According to ML-r2SCAN, intermetallic Nb5PdAg4 (No. 123) has a λ × ρ0 of 9 ×10⁻¹⁶ Ω m².
At the ML-r2SCAN level, intermetallic Ti2TaNi (No. 40) shows a λ × ρ0 of 15 ×10⁻¹⁶ Ω m².
At the ML-r2SCAN level, FeRh6P4 (P-6m2) shows a λ × ρ0 of 27 ×10⁻¹⁶ Ω m².
At the ML-r2SCAN level, zirconium iron silicide (ZrFe6Si6) (No. 71) shows a λ × ρ0 of 36 ×10⁻¹⁶ Ω m².
At the ML-r2SCAN level, intermetallic Mn3Nb (No. 63) shows a λ × ρ0 of 19 ×10⁻¹⁶ Ω m².
According to ML-r2SCAN, intermetallic UY2V3 (No. 123) has a λ × ρ0 of 24 ×10⁻¹⁶ Ω m².
According to ML-r2SCAN, intermetallic NbAlPd14 (No. 1) has a λ × ρ0 of 16 ×10⁻¹⁶ Ω m².
According to ML-r2SCAN+rVV10, lanthanum potassium oxide (La5K2O2) (No. 69) has a λ × ρ0 of 49 ×10⁻¹⁶ Ω m².
According to ML-r2SCAN, vanadium nitride (V3N) (No. 142) has a λ × ρ0 of 19 ×10⁻¹⁶ Ω m².
According to ML-r2SCAN, intermetallic Sc3Cu2Zn7 (No. 166) has a λ × ρ0 of 11 ×10⁻¹⁶ Ω m².
At the ML-r2SCAN level, calcium gallium arsenide (Ca3Ga2As2) (No. 12) shows a λ × ρ0 of 52 ×10⁻¹⁶ Ω m².
According to ML-r2SCAN+U, NaV2O4 (R-3m) has a λ × ρ0 of 123 ×10⁻¹⁶ Ω m².
At the ML-r2SCAN level, Nb5Ru10AlB4 (P4/m) shows a λ × ρ0 of 23 ×10⁻¹⁶ Ω m².
At the ML-r2SCAN level, CaZrNi2As2 (P-3m1) shows a λ × ρ0 of 23 ×10⁻¹⁶ Ω m².
According to ML-r2SCAN, BaYbAgGe3 (Fmmm) has a λ × ρ0 of 32 ×10⁻¹⁶ Ω m².
At the ML-r2SCAN level, intermetallic Rh2Au3Ga3 (No. 6) shows a λ × ρ0 of 15 ×10⁻¹⁶ Ω m².